Estimated by a model fitted to DFT

{"formula": "lanthanum fluoride selenide (0001) (P6₃/mmc) with an YNi₂ (110) (Fd3̄m) overlayer", "xc": "estimated r2SCAN+rVV10", "remark": "this method failed a lab check: work of separation", "work of separation W_sep [J/m^2]": 1.88}
{"formula": "Ti₂Se (010) (Pnnm) with a niobium phosphide (001) (I4₁md) overlayer", "xc": "estimated r2SCAN+rVV10", "work of separation W_sep [J/m^2]": 3.77}